formula, space group, method, result
tetragonal SrYPt2, P4/mmm, ML-DFT (r2SCAN), interband ε2 (2 eV) 16.6
monoclinic Pd2PtAg6, C2/m, ML-DFT (r2SCAN), daylight through a 10 nm film 30.9 %
hexagonal ScZn3P3, P6_3/mmc, ML-DFT (r2SCAN), hole Frohlich coupling 0.49
triclinic Al4Ga2SiGe3As6, P-1, ML-r2SCAN+rVV10 shifted to the HSE06 gap, onset of direct absorption at 1 per μm 1.89 eV
trigonal Cu2Al6Ga, P-3m1, ML-DFT (r2SCAN), interband ε2 (0.5 eV) 145
GdScCo4B4, P4/mmm, ML-DFT (r2SCAN), density 7.15 g/cm³
Y15Zn4Fe3Pd6Au14, F-43m, ML-DFT (r2SCAN), interband ε2 (0.75 eV) 56
orthorhombic CoNi9, Cmcm, ML-DFT (r2SCAN), Young's modulus 272 GPa